# ML estimates for possibly hypothetical materials

With ML-HSE06, we obtain for O_i in CaSnO3 (calcium stannate) in P-1, #2 (remark: further charges may be stable) an ε(+/0) − Ev of 1.1 eV. With ML-r²SCAN with HSE06 band edges, we obtain for interstitial Ag in AgInS2 in Pna21 (remark: further charges may be stable) an ε(+/0) − Ev of 1.6 eV. Calculations on N on O's site in In2Ge2O7 in Fd-3m with ML-HSE06 (remark: further charges may be stable) yield an ε(+/0) − Ev of 1.0 eV. With ML-HSE06, we obtain for Si on Ga's site in AgGa2AsSe2 in I-4m2 (remark: further charges may be stable) an ε(+/0) − Ev of 0.9 eV. Calculations on Sc on Ta's site in ScTa3N6 in Pmn21 with ML-r²SCAN with HSE06 band edges (remark: further charges may be stable) yield an ε(+/0) − Ev of 0.3 eV. With ML-HSE06, we obtain for Mn on Mg's site in MgZnSeS in P3m1 (remark: further charges may be stable) an ε(+/0) − Ev of 0.0 eV. Calculations on N on O's site in Ba3MgAs2O9 in P63/mmc with ML-HSE06 (remark: further charges may be stable) yield an ε(+/0) − Ev of 0.8 eV. Calculations on In_Cd in CdCaP2S6 in C2, #5 with ML-r²SCAN+rVV10 with HSE06 band edges (remark: further charges may be stable) yield an ε(+/0) − Ev of 2.2 eV. With ML-DD-RSH-CAM, we obtain for As vacancy in BeGa4As4Se in R3m (remark: further charges may be stable) an ε(+/0) − Ev of 0.9 eV. With ML-r²SCAN with HSE06 band edges, we obtain for O_i in TiNaKO3 in C2/c, #15 (remark: further charges may be stable) an ε(+/0) − Ev of 0.9 eV. With ML-DD-RSH-CAM, we obtain for Mo_Ti in Ti5Ga4O16 in C2/m, #12 (remark: further charges may be stable) an ε(+/0) − Ev of 3.9 eV. Calculations on H_i in MoAs2O6 in P21/c, #14 with ML-r²SCAN+rVV10 with HSE06 band edges (remark: further charges may be stable) yield an ε(+/0) − Ev of 2.3 eV. With ML-HSE06, we obtain for Mg_i in ZnMg2O3 in Cc, #9 (remark: further charges may be stable) an ε(+/0) − Ev of 4.1 eV. Calculations on vanadium replacing barium in BiAgBa2S4 in Fmm2, #42 with ML-HSE06 (remark: further charges may be stable) yield an ε(+/0) − Ev of 0.6 eV. Calculations on W_Ta in LuTaO4 (lutetium tantalate) in P2/c, #13 with ML-r²SCAN with HSE06 band edges (remark: further charges may be stable) yield an ε(+/0) − Ev of 3.9 eV. Calculations on Li on Ca's site in CaMgGe in Pnma with ML-HSE06 (remark: further charges may be stable) yield an ε(+/0) − Ev of 0.0 eV. With ML-HSE06, we obtain for Cs_i in Ti2Cs3ON3 in Pnma, #62 (remark: further charges may be stable) an ε(+/0) − Ev of 2.8 eV. Calculations on Dy_Mg in Cd4MgS5 in I-4, #82 with ML-r²SCAN+rVV10 with HSE06 band edges (remark: further charges may be stable; 4f levels left out) yield an ε(+/0) − Ev of 2.5 eV. Calculations on In on Ge's site in ZnGeO3 in C2/c with ML-HSE06 (remark: further charges may be stable) yield an ε(+/0) − Ev of 0.4 eV. Calculations on Cl_Se in RuTeSe in Pbca, #61 with ML-r²SCAN with HSE06 band edges (remark: further charges may be stable) yield an ε(+/0) − Ev of 1.0 eV. Calculations on Zn_O in ZnO (zinc oxide) in P63mc, #186 with ML-r²SCAN with HSE06 band edges (remark: further charges may be stable) yield an ε(+/0) − Ev of 2.2 eV. Calculations on Al_Mg in CdMg4S5 in I-4m2, #119 with ML-HSE06 (remark: further charges may be stable) yield an ε(+/0) − Ev of 3.7 eV. Calculations on Hf_Y in YScO3 (yttrium scandate) in P63cm, #185 with ML-HSE06 (remark: further charges may be stable) yield an ε(+/0) − Ev of 4.5 eV. With ML-HSE06, we obtain for S_P in Cd7P10 in P4332, #212 (remark: further charges may be stable) an ε(+/0) − Ev of 1.6 eV.